Estimated by a model fitted to DFT

MnAl(001) on Pb(100) | estimated r2SCAN+rVV10 | work of interfacial separation 1.73 J m⁻²
P-3c1 Mg4Ta2O9(0001) on P63/mmc Li3As(10-10) | estimated r2SCAN+rVV10 | work of interfacial separation 1.11 J m⁻²
Hf5Ge3(10-10) on Si(100) | estimated r2SCAN+rVV10 (remark: this method failed a lab check: work of separation) | work of interfacial separation 3.12 J m⁻²